A fitted model's guesses for real and hypothetical materials (not simulated directly):

[ML-HSE06 on a learned potential's paths] lanthanum scandium oxide (space group Pnma), migration of the O vacancy, ion charge: -2, path: the easiest: E_mig = 0.49 eV
[ML-HSE06 with spin-orbit coupling] AlGaO (space group Fm3̄m): estimated band gap Eg = 0.00 eV
[ML-r²SCAN with HSE06 band edges] FeSn₂(CN)₆ (space group P3̄), Feᵢ defect (remark: further charges may be stable): (+/0) charge transition level above the VBM = 2.37 eV
[ML-r²SCAN+rVV10] Ba3PN (space group Fddd), temperature: 300: κL (avg., isotopically pure, 300 K, r2SCAN-BTE) = 0.96 W/(m K)
[ML-r²SCAN+rVV10] amorphous Ge25Se34Te41 (remark: a learned potential made the glass): gravimetric density = 4.86 g/cm³
[ML-r2SCAN] Ni₄CuAl₂ (space group P4₂): incompressibility = 187 GPa
[ML-r2SCAN] La₃Hg₃ClO₆F₂ (space group R3̄m): formation enthalpy = -2.53 eV per atom
[ML-r2SCAN] glassy As-Se-Te (16 at.% Se and 14 at.% Te, balance As) (remark: a learned potential made the glass): static dielectric constant ε0 = 16.9
[ML-HSE06] Ba₂SnS₄ (space group Ama2), (1 0 1) face, from the bulk band edges: valence band maximum below the vacuum level = 5.98 eV
[ML-r²SCAN+U] ruthenia (space group P4₂/mnm), (2 2 1) face: surface energy σ = 1.63 J/m2
[ML-r²SCAN+rVV10 with HSE06 band edges] I4/mmm TiH2(101) on R-3m KTbS2(10-11) (remark: this method failed a lab check; 4f levels left out): ΦBn = 0.62 eV
[ML-r²SCAN+rVV10] C₁₆H₂₀N₆O₈Zn (space group P1̄): effective mass (holes) = 10.3 m0
[ML-HSE06] amorphous As61Sc21Ta18 oxynitride with 15% N (remark: a learned potential made the glass): estimated bandgap with tail states = 3.81 eV
[ML-r2SCAN] Al(Au) alloy at 900 K: free energy change per solute atom on segregation from the bulk to grain boundaries = -0.43 eV
[ML-r2SCAN] K2CrO3(SO4) (space group C2) (remark: without LO-TO splitting): maximum zone-center phonon frequency (no LO-TO splitting) = 1188 cm⁻¹
[ML-r2SCAN] La₃Ti₂Ga₃ (space group P6₃/mcm), (Ti_La + La_Ti) defect complex, charge: 0: antisite pair formation energy (nearby sites) = 1.42 eV
[ML-r²SCAN+rVV10] glassy Te-Sb-Ag-P (15 at.% Sb, 13 at.% Ag and 6 at.% P, balance Te) (remark: a learned potential made the glass): formation energy E_f = 0.07 eV per atom
[ML-r²SCAN+rVV10] glassy Te-Zr-O (cation ratio Te:Zr = 72:28) (remark: a learned potential made the glass): formation energy E_f = -1.81 eV per atom
[ML-r2SCAN] NaH₅P₂O₆ (space group Cc): incompressibility = 23.7 GPa
[ML-r2SCAN] Nb₂WGa₂ (space group P4/mbm): estimated band gap Eg = 0.00 eV
[ML-r²SCAN+rVV10] NiAu2As2 (space group C2/c): formation enthalpy = -0.03 eV per atom
[ML-r²SCAN+rVV10] Ti₄Nb₃Sn₆Se₂S₁₂ (space group P6₃/mmc): formation enthalpy = -1.09 eV per atom
[ML-r²SCAN+rVV10 with HSE06 band edges] HgCdO₂(111̄)/YScO₃(100) stack: valence band step from YScO₃ to HgCdO₂ = 0.35 eV
[ML-r2SCAN] YCu2 on diamond(111): interfacial energy σ = 2.81 J/m2
[ML-r2SCAN] Rb₆MgO₄ (space group P6₃mc), (112̄0) face, from the bulk band edges: valence band maximum below the vacuum level = 1.75 eV
[ML-RPBE] MgSiF6 (space group P312), (10-11) surface: E_ads(H) from RPBE = 1.41 eV
[ML-r²SCAN+rVV10 with HSE06 band edges] Ba₃V₂O₈(0001)/Ba₃V₂O₈(011̄2) stack: valence band step from the substrate to the film = 0.27 eV
[ML-r2SCAN] KCu₂Sb₂ (space group C2/m), (Sb_K + K_Sb) defect complex, charge: 0: antisite pair formation energy (nearby sites) = 1.99 eV
[ML-r2SCAN] Ta(Mg) alloy at 500 K: free energy change per solute atom on segregation from the bulk to grain boundaries = -0.65 eV
[ML-r2SCAN] MgZrZnPt (space group P-1): room-temperature resistivity = 48 μΩ cm
[ML-r²SCAN with HSE06's shift] glassy Ge-doped HfO₂ (21 cation % Ge) (remark: a learned potential made the glass; this method failed a lab check): estimated Tauc gap = 5.31 eV
[ML-r²SCAN+rVV10] monoclinic BiVO₄(010) with a NbAs(001) overlayer (remark: this method failed a lab check): work of separation = 2.95 J/m2